Estimates, from a fitted model

# ML-estimated fundamental band gap [eV]; ML-estimated hardness [GPa]; ML-estimated highest Γ-point phonon frequency [wavenumbers]
Ba$_{2.5}$Sr$_{0.5}$PN, 1.1 2.77 473
RbS$_6$Se$_2$Y (P6$_3$mc), 2.2 1.49 452
Be₃AgPS₅, 3.1 4.58 668
Zn$_{0.95}$Cd$_{0.05}$As, 0.9 3.49 252
Sb$_{1.2}$Bi$_{0.8}$Se$_3$, 0.9 0.86 208
AgAl0.73In0.27Te2, 1.8 1.70 319
Ca$_7$Fe$_3$GeN$_8$, 1.3 6.6 767
InP$_{0.1}$Sb$_{0.9}$, 0.20 2.71 271
Be$_2$Sb$_2$Sr, 0.75 4.10 468
InTe$_{0.67}$Se$_{0.33}$, 0.53 1.48 148
BaTa2P1.4V0.6O11 (R-3m), 3.2 6.7 1211
Mn$_5$SeTe$_4$, 1.9 1.36 216
Sc2CrSbO6.58Te0.42, 2.3 9.1 751
Cs2LaCl5 (Pnma), 7.0 0.62 228
Cl$_2$Cu$_3$O$_9$Pd, 2.3 2.88 1020
Sr2YbRe0.95I0.05O6, 1.0 9.3 770
Cd$_{0.03}$In$_{0.97}$Te$_{0.04}$As$_{0.96}$, 0.55 3.60 220
Cu$_5$Mg$_4$Ni$_4$O$_{13}$, 1.4 6.4 610
CaO$_8$Re$_2$, 4.1 3.24 1020
Al0.6In0.4N (P63mc), 3.2 12.3 768
SmSeF, 2.2 4.00 301
Pr$_{0.85}$Eu$_{0.15}$BiO$_3$, 2.3 5.3 630
BaCu$_2$O$_3$, 1.1 4.61 578
Ca$_2$MoNiO$_6$, 2.0 8.1 802